Within ML-r2SCAN meta-GGA, glassy B0.82Si0.1Zr0.08O1.59 (remark: a learned potential made the glass) is found to have an ε(0) of 4.31. Within ML-HSE06 hybrid DFT, B2 Ge1 Hf1 O6 (No. 148) is found to have an estimated bandgap of 4.99 eV. The (001) facet of Fe2 O16 S4 Zn1 (No. 2) was studied in ML-BEEF-vdW, on RPBE's structures, where its ΔE_ads of H* (DFT, BEEF-vdW) equals -0.55 eV. F1 Li1 O12 P3 Sr3 Y1 (No. 147) was studied in ML-r²SCAN and HSE06, where its static dielectric constant κ equals 10.5. Within ML-DD-RSH-CAM with spin-orbit coupling, Hf3 N2 O8 Sn3 (No. 166) is found to have an estimated bandgap of 2.76 eV. Within an ML model of a learned potential, glassy silicon titanium oxynitride (Ti/(Si+Ti) = 0.32, N/(N+O) = 0.09) is found to have a mass density (ρ) of 2.69 g/cm^3. Within ML-r²SCAN+rVV10, Bi3 Na1 Sn1 (No. 160) is found to have a formation energy per atom of -0.11 eV/atom. Within ML-r²SCAN+rVV10, K2Li2PdO4 (C2/m) is found to have a formation energy per atom of -1.49 eV/atom. Within ML-r²SCAN+rVV10, Ca12 Cd1 H10 I2 N4 S2 (No. 15) is found to have an effective mass (holes) of 7.6 m_0. The (112) facet of Be1 Sb2 Ti5 (No. 140) was studied in ML-RPBE, where its RPBE ΔE_ads(*N) equals -2.88 eV. Within ML-r2SCAN meta-GGA, F6 Li1 Pd1 Rh1 (No. 102) is found to have a formation energy per atom of -2.01 eV/atom. Within ML-r2SCAN meta-GGA, amorphous Ti44Al39As17 oxide (remark: a learned potential made the glass) is found to have a form. energy of -2.82 eV/atom. Within ML-HSE06 with spin–orbit coupling, the interface of germanium with In0.125Al0.875P0.875Sb0.125 on a (001) Ge substrate (remark: this method failed a lab check) is found to have a ΔE_c (second layer relative to the first layer) of -0.23 eV. Within ML-RPBE, the (001) facet of Co1 Ga6 Mg12 Nb6 Ni3 (No. 15) is found to have a RPBE ΔE_ads(*H) of -0.51 eV. Within an ML model of the study of adsorption in HSE06 (starting from r²SCAN's structures), the (10-1) facet of Au6 Hf1 Ta5 (No. 12) is found to have a H adsorption energy (HSE06) of -0.77 eV. Within ML-r²SCAN+rVV10 with HSE06 band edges, a film of palladium silicide (0001) on Sr2In2O5 (100) (remark: this method failed a lab check) is found to have an electron barrier height of 1.03 eV. Within ML-r2SCAN meta-GGA, Sc4Sn5Bi6O25 (P-1) is found to have an electronic part of the relative permittivity (ε_el) of 5.21. α-Ga2O3 (0001) with a ScPd overlayer was studied in ML-r²SCAN with HSE06 band edges (remark: this method failed a lab check), where its electron barrier height equals 0.00 eV. Within ML-r²SCAN+rVV10, a stack of two Pd2BiS2 monolayers (remark: this method failed a lab check) is found to have a work of separation of 0.550 J/m2. Within ML-r²SCAN+U+rVV10, Ba1 Cl12 Cs3 Mn2 (No. 14) is found to have an electron effective mass of 5.9 m_0. Within ML-r²SCAN+rVV10 with HSE06 band edges, Sn(100) on SrHfO3(001) (orthorhombic perovskite structure) is found to have an electron barrier height of 1.86 eV. Ba7MnFe6Cl34 (C2/m) was studied in ML-r²SCAN+U and HSE06, where its static dielectric constant κ equals 7.6. Within ML-r2SCAN meta-GGA, mawsonite Cu6Fe2SnS8 (at 300 K) is found to have an isotopically pure lattice thermal conductivity of 5.4 W/(m K). AlInP2 (112) [zincblende (110)] grown on gallium(III) selenide (010) was studied in ML-r²SCAN+rVV10 with HSE06 band edges, where its ΔE_v (film relative to the substrate) equals 0.20 eV.